# Values estimated by a neural network for materials that may not exist

formula, space group, case, theory, remark, result
Mg4Zr3Ti3Ni4, C2/m, -, ML-r²SCAN, -, 11 component of the elastic stiffness tensor in Voigt notation 145 GPa
Mn2ZnGeTe2S2, Pmn21, "Al on Ge's site, in the growth that favours it most", ML-r²SCAN with HSE06 band edges, further charges may be stable, ΔEf(q = -1) with the Fermi energy at the VBM 1.82 eV